# ML estimates for possibly hypothetical materials (not simulated directly)

Calculations on amorphous Si55Cu40Zr5 oxynitride with 39% N with ML-r2SCAN with HSE06's shift (remark: a learned potential made the glass; this method failed a lab check) yield a predicted E_Tauc of 3.71 eV.
Calculations on non-crystalline TaAlHfOxNy (Ta:Al:Hf = 41:35:24, O:N = 50:50) with ML-r2SCAN with HSE06's shift (remark: a learned potential made the glass; this method failed a lab check) yield a predicted E_Tauc of 3.36 eV.
With ML-r2SCAN with HSE06's shift, we obtain for a-Al$_2$O$_3$–HfO$_2$–Y$_2$O$_3$ (49.2 mol% Al$_2$O$_3$, 46.2 mol% HfO$_2$, 4.6 mol% Y$_2$O$_3$) (remark: a learned potential made the glass; this method failed a lab check) a predicted E_Tauc of 5.85 eV.
With ML-r2SCAN with HSE06's shift, we obtain for non-crystalline Si0.09Te0.91 (remark: a learned potential made the glass; this method failed a lab check) a predicted E_Tauc of 0.59 eV.
With ML-r2SCAN with HSE06's shift, we obtain for amorphous Ir51Ga38Hf11 oxide (remark: a learned potential made the glass; this method failed a lab check) a predicted E_Tauc of 3.82 eV.
With ML-r2SCAN with HSE06's shift, we obtain for a-Co0.78Ge0.22 (remark: a learned potential made the glass; this method failed a lab check) a predicted E_Tauc of 2.91 eV.
Calculations on amorphous Ag63Ti37 oxynitride with 50% N with ML-r2SCAN with HSE06's shift (remark: a learned potential made the glass; this method failed a lab check) yield a predicted E_Tauc of 2.35 eV.
Calculations on non-crystalline Ta0.54Ti0.26Ge0.13Zr0.07O2.27 with ML-r2SCAN with HSE06's shift (remark: a learned potential made the glass; this method failed a lab check) yield a predicted E_Tauc of 4.43 eV.
With ML-r2SCAN with HSE06's shift, we obtain for non-crystalline Hf0.67Lu0.17Al0.16O1.835 (remark: a learned potential made the glass; this method failed a lab check) a predicted E_Tauc of 5.56 eV.
Calculations on non-crystalline Ge0.13As0.3Te0.31Se0.26 with ML-r2SCAN with HSE06's shift (remark: a learned potential made the glass; this method failed a lab check) yield a predicted E_Tauc of 0.97 eV.
With ML-r2SCAN with HSE06's shift, we obtain for non-crystalline Zr0.76Si0.24O2 (remark: a learned potential made the glass; this method failed a lab check) a predicted E_Tauc of 5.27 eV.
Calculations on non-crystalline Ta0.65Nb0.22Ge0.07Bi0.06O2.405 with ML-r2SCAN with HSE06's shift (remark: a learned potential made the glass; this method failed a lab check) yield a predicted E_Tauc of 4.39 eV.
Calculations on non-crystalline W0.17Te0.63Se0.2 with ML-r2SCAN with HSE06's shift (remark: a learned potential made the glass; this method failed a lab check) yield a predicted E_Tauc of 0.91 eV.
With ML-r2SCAN with HSE06's shift, we obtain for non-crystalline LaHfAlZrOxNy (La:Hf:Al:Zr = 30:26:23:21, O:N = 66:34) (remark: a learned potential made the glass; this method failed a lab check) a predicted E_Tauc of 3.57 eV.
Calculations on amorphous K72Co18Ge10 oxide with ML-r2SCAN with HSE06's shift (remark: a learned potential made the glass; this method failed a lab check) yield a predicted E_Tauc of 3.53 eV.
Calculations on amorphous Sn45Hf32Ge23 oxide with ML-r2SCAN with HSE06's shift (remark: a learned potential made the glass; this method failed a lab check) yield a predicted E_Tauc of 3.42 eV.